ZrIr3 on CdSe(000-1) was studied in ML-r2SCAN with HSE06 band edges (remark: this method failed a lab check), where its electron Schottky barrier equals 0.20 eV.

TiH2 on AlGaSb2(110) was studied in ML-r2SCAN with HSE06 band edges (remark: this method failed a lab check), where its electron Schottky barrier equals 0.33 eV.

Within ML-r2SCAN with HSE06 band edges, ScNiSi on SiGe(100) (remark: this method failed a lab check) is found to have an electron Schottky barrier of 0.44 eV.

Within ML-r2SCAN with HSE06 band edges, LaZn5 on CdTe(001) (remark: this method failed a lab check) is found to have an electron Schottky barrier of 0.06 eV.

Within ML-r2SCAN with HSE06 band edges, NbRh on N-terminated diamond(100) (remark: this method failed a lab check) is found to have an electron Schottky barrier of 3.37 eV.

Within ML-r2SCAN with HSE06 band edges, V3Pt on 4H-SiC(0001) (remark: this method failed a lab check) is found to have an electron Schottky barrier of 1.06 eV.

Within ML-r2SCAN with HSE06 band edges, K on H-terminated diamond(111) (remark: this method failed a lab check) is found to have an electron Schottky barrier of 3.64 eV.

Nb3Rh on In2AsP(110) was studied in ML-r2SCAN with HSE06 band edges (remark: this method failed a lab check), where its electron Schottky barrier equals -0.04 eV.

Within ML-r2SCAN with HSE06 band edges, K on GaN(10-10) (remark: this method failed a lab check) is found to have an electron Schottky barrier of 0.86 eV.

Within ML-r2SCAN with HSE06 band edges, ZrSi on ZnO(10-10) (remark: this method failed a lab check) is found to have an electron Schottky barrier of -0.19 eV.

Within ML-r2SCAN with HSE06 band edges, VGe2 on 3C-SiC(100) (remark: this method failed a lab check) is found to have an electron Schottky barrier of 0.43 eV.

ScSn2 on AlGaN2(000-1) was studied in ML-r2SCAN with HSE06 band edges (remark: this method failed a lab check), where its electron Schottky barrier equals 1.53 eV.